{"formula": "bismuthyl iodide", "sg": "Pnma", "xc": "ML-r2SCAN+rVV10 and r2SCAN", "IIR of the strongest band [km/mol]": 1055}
{"formula": "SrCaMgP2", "sg": "Cmc2_1", "xc": "ML-r2SCAN+rVV10 and r2SCAN", "IIR of the strongest band [km/mol]": 559}
{"formula": "ZnBe(SeO4)2", "sg": "P-4", "xc": "ML-DFT-r2SCAN", "IIR of the strongest band [km/mol]": 1791}
{"formula": "MgCN3H6Cl3", "sg": "C2/c", "xc": "ML-r2SCAN+rVV10 and r2SCAN", "IIR of the strongest band [km/mol]": 1260}
{"formula": "BaNpPO6", "sg": "C2/c", "xc": "ML-r2SCAN+U and HSE06", "IIR of the strongest band [km/mol]": 1611}
{"formula": "Rb2CdBr4", "sg": "Cm", "xc": "ML-r2SCAN+rVV10 and r2SCAN", "IIR of the strongest band [km/mol]": 80}
{"formula": "Bi2GeO5", "sg": "Cmc2_1", "xc": "ML-DFT-r2SCAN", "IIR of the strongest band [km/mol]": 1091}
{"formula": "CaCN3H6Br3", "sg": "C2/c", "xc": "ML-r2SCAN+rVV10 and r2SCAN", "IIR of the strongest band [km/mol]": 1347}
{"formula": "KTmZrSe4", "sg": "P21/c", "xc": "ML-DFT-r2SCAN", "IIR of the strongest band [km/mol]": 611}
{"formula": "dibismuth trimolybdenum dodecaoxide", "sg": "C2/c", "xc": "ML-DFT-r2SCAN", "IIR of the strongest band [km/mol]": 4000}
{"formula": "K2Sn2Te5", "sg": "C2/c", "xc": "ML-r2SCAN+rVV10 and r2SCAN", "IIR of the strongest band [km/mol]": 219}
{"formula": "Y9Nb3Al2O24", "sg": "Cmc21", "xc": "ML-DFT-r2SCAN", "IIR of the strongest band [km/mol]": 2800}
{"formula": "BeTaBO5", "sg": "P4/nmm", "xc": "ML-DFT-r2SCAN", "IIR of the strongest band [km/mol]": 2884}
{"formula": "TiWO4", "sg": "P2_1/m", "xc": "ML-r2SCAN+U and HSE06", "IIR of the strongest band [km/mol]": 1986}
{"formula": "Mg2TiSnO6", "sg": "R3", "xc": "ML-r2SCAN and HSE06", "IIR of the strongest band [km/mol]": 2198}
{"formula": "Ba3Ca2Sc5Ag5S15", "sg": "C2/m", "xc": "ML-r2SCAN+rVV10 and r2SCAN", "IIR of the strongest band [km/mol]": 2189}
{"formula": "HoYS3", "sg": "Pnma", "xc": "ML-DFT-r2SCAN", "IIR of the strongest band [km/mol]": 556}
{"formula": "Y11Ga20AlO48", "sg": "C2", "xc": "ML-r2SCAN and HSE06", "IIR of the strongest band [km/mol]": 3384}
{"formula": "CsBiClF3", "sg": "I-42m", "xc": "ML-DFT-r2SCAN", "IIR of the strongest band [km/mol]": 655}
{"formula": "lutetium orthotantalate", "sg": "Pnc2", "xc": "ML-DFT-r2SCAN", "IIR of the strongest band [km/mol]": 1128}
{"formula": "cadmium tetraiodomercurate(II)", "sg": "P-1", "xc": "ML-r2SCAN+rVV10 and r2SCAN", "IIR of the strongest band [km/mol]": 85}
{"formula": "BaNb2O4", "sg": "C2/c", "xc": "ML-r2SCAN and HSE06", "IIR of the strongest band [km/mol]": 1166}
{"formula": "TlH5P2O8", "sg": "C2/c", "xc": "ML-DFT-r2SCAN", "IIR of the strongest band [km/mol]": 6010}
{"formula": "Hf2Ir2GaSb", "sg": "I-42d", "xc": "ML-DFT-r2SCAN", "IIR of the strongest band [km/mol]": 409}